Ca₂Dy₃Ta₆Te₂₀Ir₉ (space group P3m1) by ML-DFT-r2SCAN => formation energy -0.71 eV/atom